# Approximate values from a learned model for known or invented materials (not first-principles results)

* Hf0.73Si0.17La0.1O1.95 glass: ML-DFT (r2SCAN) (remark: a learned potential made the glass) static dielectric constant 16
* Si0.68Zn0.28Ca0.04O1.68 glass: ML-DFT (r2SCAN) (remark: a learned potential made the glass) static dielectric constant 5.9
* Si0.67Mg0.33O1.67 glass: ML-DFT (r2SCAN) (remark: a learned potential made the glass) static dielectric constant 5.7
* amorphous Sn44Si37Mo19 oxide: ML-DFT (r2SCAN) (remark: a learned potential made the glass) static dielectric constant 9
* Zn0.51B0.49O1.245 glass: ML-DFT (r2SCAN) (remark: a learned potential made the glass) static dielectric constant 8
* amorphous S37Mg37Ag18Zn8 oxide: ML-DFT (r2SCAN) (remark: a learned potential made the glass) static dielectric constant 9
* amorphous Bi39Ag33Sn28 oxide: ML-DFT (r2SCAN) (remark: a learned potential made the glass) static dielectric constant 20
* Al0.65Y0.2La0.15O1.5 glass: ML-DFT (r2SCAN) (remark: a learned potential made the glass) static dielectric constant 13
* tellurium magnesium boron oxynitride glass (Mg/(Te+Mg+B) = 0.1, B/(Te+Mg+B) = 0.02, N/(N+O) = 0.5): ML-DFT (r2SCAN) (remark: a learned potential made the glass) static dielectric constant 21
* Hf0.53Si0.24Nb0.15Ta0.08O2.115 glass: ML-DFT (r2SCAN) (remark: a learned potential made the glass) static dielectric constant 14
* B0.42Ca0.27Ge0.2W0.11O1.63 glass: ML-DFT (r2SCAN) (remark: a learned potential made the glass) static dielectric constant 8
* Ca0.62Si0.38O1.38 glass: ML-DFT (r2SCAN) (remark: a learned potential made the glass) static dielectric constant 10
* Si0.26Sb0.31Se0.43 glass: ML-DFT (r2SCAN) (remark: a learned potential made the glass) static dielectric constant 13
* amorphous Ga54B46 oxide: ML-DFT (r2SCAN) (remark: a learned potential made the glass) static dielectric constant 8
* La0.62Hf0.38O1.69 glass: ML-DFT (r2SCAN) (remark: a learned potential made the glass) static dielectric constant 23
* amorphous Si63B28Ge9 oxide: ML-DFT (r2SCAN) (remark: a learned potential made the glass) static dielectric constant 3.8